Cs4WS5 (P21), (10-1) surface
functional: ML-RPBE
CH3 adsorption energy (RPBE): 1.11 eV

Pd5Zn2Ir (Cmmm), (221) surface
functional: an ML model of the study of adsorption in HSE06 (starting from r²SCAN's structures)
E_ads(H) from HSE06: -0.75 eV

Au4Zn3Sn5 (100) (No. 1)
functional: ML-RPBE
E_ad of H using RPBE: 0.34 eV

LaPt2As2 (103) (No. 139)
functional: ML-RPBE
E_ad of H using RPBE: 0.23 eV

HfZr6Ti3Pb6 (10-12) (No. 193)
functional: ML-DFT (r2SCAN)
C adsorption energy (r2SCAN): 0.70 eV

ZrTi3Si4 (112) (No. 59)
functional: an ML model of the study of adsorption in HSE06 (starting from r²SCAN+rVV10's structures)
HSE06 adsorption energy of CO: -1.40 eV

ScRh4CuGa2 (100) (No. 123)
functional: an ML model of the study of adsorption in HSE06+D4 (starting from r²SCAN's structures)
ΔE_ads of H (HSE06-D4): -1.02 eV

ScHf44B90 (010) (No. 65)
functional: ML-RPBE
E_ad of H using RPBE: -0.75 eV

niobium diboride (11-22) (No. 191)
functional: ML-RPBE
E_ad of H using RPBE: -0.22 eV

W3Ru3Pt2 (010) (No. 25)
functional: ML-RPBE
E_ad of S using RPBE: -2.28 eV

CrPt2 (110) (No. 140)
functional: ML-DFT (r2SCAN)
r²SCAN adsorption energy of CO: -1.84 eV

Mg3Fe12Ni8Mo2P8 (120) (No. 6)
functional: ML-RPBE
E_ad of H using RPBE: -0.73 eV

Tb3AlIn8Cu4 (010) (No. 13)
functional: ML-RPBE
E_ad of H using RPBE: -0.27 eV

ZnSiAsSb (102) (No. 24)
functional: an ML model of the study of adsorption in HSE06+D4 (starting from r²SCAN's structures)
ΔE_ads of O (HSE06-D4): -0.44 eV

Zn2Ga3CuIrPd (101) (No. 123)
functional: ML-RPBE
E_ad of C using RPBE: 3.42 eV

NbAl3CuIr2Ru2 (101) (No. 139)
functional: ML-DFT (r2SCAN)
H adsorption energy (r2SCAN): -0.88 eV

NbSiAs (001) (No. 129)
functional: ML-RPBE
E_ad of O using RPBE: 1.27 eV

Zr3TiS4 (201) (No. 65)
functional: ML-RPBE
E_ad of H using RPBE: -0.13 eV

Ta30Ni5Sn2Ge3 (Pm-3), (100) surface
functional: ML-RPBE
E_ad of H using RPBE: -0.83 eV

Co3CuAlS3 (10-11) (No. 146)
functional: ML-BEEF-vdW, on RPBE's structures
H adsorption energy (BEEF-vdW): -0.14 eV

manganese chromite (110) (No. 227)
functional: ML-BEEF-vdW, on RPBE's structures
Cl adsorption energy (BEEF-vdW): -1.40 eV

Zr2Hf2Co2In5 (P2/m), (001) surface
functional: ML-RPBE
CO adsorption energy (RPBE): -1.24 eV

Gd2MgO4 (0001) (No. 164)
functional: an ML model of the study of adsorption in HSE06 (starting from r²SCAN's structures)
HSE06 adsorption energy of OH: 1.97 eV

Bi3AlS6 (Cmc21), (110) surface
functional: an ML model of the study of adsorption in HSE06+D4 (starting from r²SCAN's structures)
ΔE_ads of Cl (HSE06-D4): 0.15 eV